At the ML-HSEsol level, orthorhombic Ag2Zn2S3 (F222) (remark: without LO-TO splitting) shows a highest Γ-point phonon frequency of 351 cm⁻¹.
At the ML-r2SCAN on a learned potential's paths level, magnesium diffusion via vacancies in monoclinic YMg9Rh3 (C2/m) (path: the easiest) shows a migration barrier of 0.44 eV.
At the ML-r2SCAN+D3 level, melt-quenched amorphous Si0.18Sb0.44Te0.11S0.27 (remark: a learned potential made the glass) shows an estimated electronic gap not counting tail states of 1.32 eV.
According to ML-HSE06 hybrid DFT, orthorhombic Li8Ti39Te3H16N6O3 (Pmmn) has an estimated energy band gap of 0.00 eV.
At the ML-HSE06 hybrid DFT level, O vacancy in Zr3MnO8 (C222) (remark: further charges may be stable) shows a (+/0) charge transition level above the VBM of 2.78 eV.
At the ML-r2SCAN+rVV10 level, the rhombohedral ScInSeS(01-12) surface (R3m) (from the bulk band edges) shows an E_vac − E_VBM of 4.36 eV.
According to ML-r2SCAN meta-GGA, monoclinic Mg2Be3Te5 (C2) has a compression modulus of 48.1 GPa.
According to ML-r2SCAN meta-GGA, trigonal MnNiP6 (P-3) (remark: without LO-TO splitting) has a highest Γ-point phonon frequency of 468 cm⁻¹.
According to ML-r2SCAN meta-GGA, BaMg3Ga (Pm-3m) has an estimated energy band gap of 0.00 eV.
At the ML-r2SCAN meta-GGA level, tetragonal Zr2CoPt3Ga4 (P-4m2) shows a Drude plasma energy ħΩ_p of 3.17 eV.
At the ML-r2SCAN+rVV10 level, melt-quenched amorphous Al0.59Ge0.22Hf0.19O1.705 (remark: a learned potential made the glass) shows an elastic modulus of 137 GPa.
According to ML-r2SCAN meta-GGA, monoclinic Sc2Cr2Ge (C2/c) has a ρ(300 K) of 126 μΩ·cm.
According to ML-r2SCAN meta-GGA, a dizirconium silicide/H-terminated diamond (110) stack has an energy per unit interface area of 1.16 J/m2.
At the ML-DD-RSH-CAM level, Ta on Y's site in YTaO4 (I41/a) (remark: further charges may be stable) shows a (0/-) charge transition level above the VBM of 6.40 eV.
At the ML-r2SCAN meta-GGA level, the Cu_Ga–Ga_Cu double antisite in cubic CuGa2 (Fm-3m) (charge: 0) shows an antisite pair formation energy (nearby sites) of 0.97 eV.
At the ML-HSE06 + SOC level, an Al0.75Ga0.25As0.25Sb0.75/magnesium selenide heterostructure, pseudomorphic on InP(001) (remark: this method failed a lab check) shows a CBO (MgSe − Al0.75Ga0.25As0.25Sb0.75) of -0.17 eV.
At the ML-r2SCAN meta-GGA level, the hexagonal Ca12Cl5F19(10-11) surface (P-62m) (from the bulk band edges) shows an E_vac − E_VBM of 7.38 eV.
According to ML-r2SCAN+rVV10, a film of hexagonal MgMoN2 (0001) on monoclinic tricalcium tungstate (10-1) (remark: this method failed a lab check) has a work of separation of 2.24 J/m2.
According to ML-r2SCAN+U+rVV10, monoclinic SbCrCl6 (C2) has an electron effective mass of 6.6 m0.
According to ML-r2SCAN meta-GGA, the orthorhombic SrLaCuS3(001) surface (Cmcm) has a γ_surf of 0.56 J/m2.
At the ML-r2SCAN+rVV10 level, melt-quenched amorphous Te0.49La0.29Y0.17Al0.05O1.745 (remark: a learned potential made the glass) shows an elastic modulus of 56 GPa.
According to ML-r2SCAN+rVV10, rhombohedral Tl2BiInS4 (R-3m) has an estimated energy band gap of 0.68 eV.
According to ML-r2SCAN meta-GGA, the (20-3) surface of PdSn4P2 (P2/m) has an E_vac − E_F of 4.41 eV.
According to ML-r2SCAN+rVV10, monolayer PtTe2 on Td-MoTe2 has an unrelaxed work of adhesion of 0.28 J/m2.
At the ML model of the study of adsorption in HSE06+D4 (starting from r2SCAN's structures) level, the cubic Ni2YSi(110) surface (Fm-3m) shows an E_ads of COOH (HSE06+D4) of -2.45 eV.
At the ML-r2SCAN with HSE06 band edges level, an aluminum-for-hafnium substitution (Al(Hf)) in monoclinic ordered Hf0.5Ti0.5O2 (P2/c) (in the growth that favours it most) (remark: further charges may be stable) shows an energy of defect formation with the Fermi level at the gap centre of 1.38 eV.
According to ML-r2SCAN meta-GGA, HfCuGa5 (P4/mmm) has a formation enthalpy of -0.20 eV atom⁻¹.
At the ML-HSE06 + SOC level, Si0.0625Ge0.875Sn0.0625/Si0.875Sn0.125 on GaAs(110) (remark: this method failed a lab check) shows a VBO (Si0.0625Ge0.875Sn0.0625 − Si0.875Sn0.125) of 0.50 eV.
At the ML-r2SCAN+rVV10 level, a film of rhombohedral chromium(III) chloride (0001) on cubic strontium oxide (100), fit 2 (remark: this method failed a lab check) shows a work of separation of 0.36 J/m2.
At the ML-r2SCAN+rVV10 with HSE06 band edges level, R-3m RbTmS2(10-14) on Fm-3m ThO2(111), fit 3 (remark: 4f levels left out) shows a VBO (RbTmS2 − ThO2) of 1.78 eV.
At the ML-r2SCAN meta-GGA level, melt-quenched amorphous Hf0.32Al0.26La0.23Zr0.19O1.755 (remark: a learned potential made the glass) shows a DC dielectric constant of 19.0.
According to ML-r2SCAN meta-GGA, amorphous Fe58B34Ga8 (remark: a learned potential made the glass) has a ΔE_form of -0.02 eV atom⁻¹.